A fitted model's guesses for known or invented materials (not calculations).

Calculations on interstitial H in platinum(II) sulfide (PtS) in #84 with an ML model of the study of a defect (r2SCAN, against HSE06's band edges) (remark: further charges may be stable) yield a formation energy of the defect with the Fermi level at mid-gap, under growth conditions that favour it of 0.67 eV.
Calculations on Ba26LuO26N in Fm-3m with ML-r2SCAN yield a lattice contribution to the thermal conductivity at 300 K (directional average, single isotope per element, r2SCAN + BTE) of 1.35 W/(m K).
Calculations on Pa-3 PdSb2(111) on R-3c InF3(0001) with ML-r2SCAN+rVV10 with HSE06 band edges (remark: this method failed a lab check) yield an n-type Schottky barrier of 1.19 eV.
Calculations on interstitial Zn in HgBe3S4 in #160 (at the allowed chemical potentials that minimize its formation energy) with ML-r2SCAN with HSE06 band edges (remark: further charges may be stable) yield a defect formation energy at mid-gap of 2.86 eV.
With ML-r2SCAN+rVV10, we obtain for CsPrHgSe3 in Pm (at 300 K) a lattice contribution to thermal conductivity in the isotopically pure limit of 0.69 W/(m K).
With ML-r2SCAN+rVV10, we obtain for the (001) surface of YGd2O4Br in P4/mmm an ionization potential of 7.27 eV.
Calculations on LaNb2Ir2(001) surface in #139 with ML-r2SCAN yield a work function φ of 2.83 eV.
With ML-r2SCAN with HSE06 band edges, we obtain for ZrB2 on diamond(001) (remark: this method failed a lab check) an n-type Schottky barrier of 4.14 eV.
Calculations on the (112) surface of Os4GeSi7 in Cc with ML-r2SCAN+rVV10 yield a surface energy γ of 2.22 J/m^2.
Calculations on LiCaSn in #194 with ML-r2SCAN yield an estimated band-gap energy of 0.00 eV.
Calculations on Fe2F3 in #12 with ML-r2SCAN yield a hole effective mass of 21.8 m_e.
With ML-PBEsol, we obtain for In2B2C in #59 an E_f of -0.03 eV/atom.
With ML-r2SCAN+U, we obtain for perovskite HoGaO3 a hole effective mass of 3.07 m_e.
With ML-HSE06, we obtain for C12H22Cl2CaGa10O6 in #2 an estimated band-gap energy of 4.55 eV.
With ML-r2SCAN, we obtain for AlSiGePd8 in #12 an estimated band-gap energy of 0.00 eV.
With ML-PBEsol, we obtain for HfZr2CoHg4 in #99 a shear modulus of 36.8 GPa.